We used a machine-learned model to estimate what the named method would give for every value below; these are not calculations or measurements. Some random noise has been added.

Next is GaSb (F-43m) containing the Li_i defect and Fe occupying one Ga site as nearest neighbours, where estimated HSE06 puts the binding energy (cost of moving the two defects far apart, all species neutral) at 0.7 eV.
The estimated HSE06 prediction for the neutral-pair binding energy (positive when the pair is more stable than its separate neutral parts) of one Nb atom in an interstitial position with Si on the Zr sublattice as its nearest neighbour in ZrO2 (P21/c) is 3.10 eV.
Estimated HSE06 | the nearest-neighbour pair of one Co atom in place of a host Ga atom and an interstitial Cu atom in zinc-blende GaAs | binding energy (neutral pair relative to its separate neutral parts, positive if bound) | 1.0 eV
For an added Ni atom on top of the layer next to Ba on the W sublattice in monolayer WSe2, the estimated HSE06 pair binding strength (energy by which the neutral pair lies below its separate neutral constituents) is 2.0 eV.
